# Estimates from a network trained on simulations for materials that may not exist

ML-r2SCAN run on CaCu6Ti2 (P4/mmm) finished: plasmonic quality factor −ε_1/ε_2 at 633 nm = 0.3
ML-r2SCAN run on cubic Ti2VRe (Fm-3m, cubic) finished: plasmonic quality factor −ε_1/ε_2 at 633 nm = 0.0